Estimated by a model fitted to DFT

With ML-HSE06, we obtain for substitutional Sr on the C sublattice next to an extra, interstitial O atom in 4H-SiC a binding energy associated with Sr_C(+2) + O_i(0) → Sr_C–O_i(+2) of 2.13 eV.

Calculations on Ca in place of one In atom next to substitutional Ga on the In sublattice in cubic In2O3 with estimated HSE06 yield an energy released by the reaction Ca_In(0) + Ga_In(0) → Ca_In–Ga_In(0) of 0.36 eV.

With ML-estimated HSE06, we obtain for a nearest-neighbor pair of interstitial H and interstitial Fe in alpha-GaN a reaction energy gain for Fe_i(+1) + H_i(-1) → Fe_i–H_i(0) of 1.4 eV.

With ML-predicted HSE06, we obtain for the La_Cd-Fe_i complex in zinc-blende CdTe (F-43m) a binding energy associated with La_Cd(+1) + Fe_i(+1) → La_Cd–Fe_i(+2) of -0.19 eV.

With estimated HSE06, we obtain for Te occupying one Si site with the Na interstitial as its nearest neighbour in diamond cubic Si (Fd-3m) a reaction energy gain for Te_Si(0) + Na_i(+1) → Te_Si–Na_i(+1) of 0.41 eV.

Calculations on the F_O-Se_O complex in Si2N2O (Cmc21) with ML-predicted HSE06 yield a charge-neutral pair binding energy of 0.29 eV.

With estimated HSE06, we obtain for N on O's site next to interstitial K in monoclinic ZrO2 a complex binding energy for total charge +3 of -0.21 eV.

With ML-HSE06, we obtain for the Cl_O-O_i pair in argutite (GeO2) a pair binding energy (Cl_O(+1) + O_i(+1) → Cl_O–O_i(+2)) of -0.57 eV.

Calculations on Ca on Sn's site next to interstitial Mn in cassiterite (SnO2) with ML-estimated HSE06 yield a binding energy (positive if they attract) (Ca_Sn(0) + Mn_i(+3) → Ca_Sn–Mn_i(+3)) of 2.79 eV.

Calculations on the Al_Ga-P_Ga complex in zinc-blende GaSb with estimated HSE06 yield a binding energy of the neutral pair of 0.14 eV.

Calculations on the nearest-neighbour pair of the Cr interstitial and the F_i defect in polar orthorhombic HfO2 with surrogate HSE06 yield a reaction energy gain for Cr_i(-4) + F_i(-1) → Cr_i–F_i(-5) of 0.09 eV.

Calculations on a complex of the Mg-on-Zn substitution and Ni at an interstitial site at nearest-neighbour separation in wurtzite ZnO with surrogate HSE06 yield an energy gain upon Mg_Zn(0) + Ni_i(+2) → Mg_Zn–Ni_i(+2) of -0.02 eV.

With estimated HSE06, we obtain for C on Al's site next to Se on O's site in sapphire (Al2O3) a binding energy (positive if they attract) (Fermi level at the conduction band's bottom) of 3.44 eV.

With ML-predicted HSE06, we obtain for Zr on La's site next to interstitial Na in A-type La2O3 a binding energy of the pair in charge state -2 of 0.35 eV.

With ML-predicted HSE06, we obtain for the S_O-F_i pair in α-quartz SiO2 a neutral binding energy of 1.96 eV.

Calculations on the 1NN complex of B on the Ga sublattice with Sn at a site normally held by In in CuAu-type InGaAs2 (an ordered alloy) with ML-HSE06 yield a binding energy when E_F lies at the valence band's top of -0.04 eV.